Values estimated by a neural network for known or invented materials:

ML-r2SCAN with HSE06's shift run on amorphous hafnium lanthanum aluminum silicon oxynitride (La/(Hf+La+Al+Si) = 0.2, Al/(Hf+La+Al+Si) = 0.1, Si/(Hf+La+Al+Si) = 0.1, N/(N+O) = 0.45) (remark: a learned potential made the glass; this method failed a lab check) finished: predicted optical band gap Eg from the Tauc plot = 3.53 eV
ML-r2SCAN with HSE06's shift run on amorphous Ge0.39Si0.15Te0.33Se0.13 (remark: a learned potential made the glass; this method failed a lab check) finished: predicted optical band gap Eg from the Tauc plot = 0.65 eV
ML-r2SCAN with HSE06's shift run on amorphous B7Te70S23 (remark: a learned potential made the glass; this method failed a lab check) finished: predicted optical band gap Eg from the Tauc plot = 0.63 eV
ML-r2SCAN with HSE06's shift run on amorphous P56Y44 oxide (remark: a learned potential made the glass; this method failed a lab check) finished: predicted optical band gap Eg from the Tauc plot = 6.89 eV
ML-r2SCAN with HSE06's shift run on amorphous Al35Cu33La32 oxide (remark: a learned potential made the glass; this method failed a lab check) finished: predicted optical band gap Eg from the Tauc plot = 4.15 eV
ML-r2SCAN with HSE06's shift run on amorphous Al80Nb20 oxide (remark: a learned potential made the glass; this method failed a lab check) finished: predicted optical band gap Eg from the Tauc plot = 4.45 eV
ML-r2SCAN with HSE06's shift run on amorphous B0.19Te0.75Se0.06 (remark: a learned potential made the glass; this method failed a lab check) finished: predicted optical band gap Eg from the Tauc plot = 0.80 eV
ML-r2SCAN with HSE06's shift run on amorphous phosphorus tungsten aluminum oxynitride (W/(P+W+Al) = 0.14, Al/(P+W+Al) = 0.06, N/(N+O) = 0.5) (remark: a learned potential made the glass; this method failed a lab check) finished: predicted optical band gap Eg from the Tauc plot = 3.81 eV
ML-r2SCAN with HSE06's shift run on amorphous silicon strontium oxynitride (Sr/(Si+Sr) = 0.08, N/(N+O) = 0.77) (remark: a learned potential made the glass; this method failed a lab check) finished: predicted optical band gap Eg from the Tauc plot = 4.68 eV
ML-r2SCAN with HSE06's shift run on amorphous S52Bi9Te39 (remark: a learned potential made the glass; this method failed a lab check) finished: predicted optical band gap Eg from the Tauc plot = 0.80 eV
ML-r2SCAN with HSE06's shift run on amorphous zirconium calcium hafnium oxynitride (Ca/(Zr+Ca+Hf) = 0.26, Hf/(Zr+Ca+Hf) = 0.16, N/(N+O) = 0.47) (remark: a learned potential made the glass; this method failed a lab check) finished: predicted optical band gap Eg from the Tauc plot = 3.15 eV
ML-r2SCAN with HSE06's shift run on amorphous hafnium niobium gallium oxynitride (Nb/(Hf+Nb+Ga) = 0.2, Ga/(Hf+Nb+Ga) = 0.1, N/(N+O) = 0.47) (remark: a learned potential made the glass; this method failed a lab check) finished: predicted optical band gap Eg from the Tauc plot = 3.04 eV